Estimates, from a fitted model

Subject: MoSb2Br4 ML-estimated bulk modulus
Hi, the value is 19.8 GPa.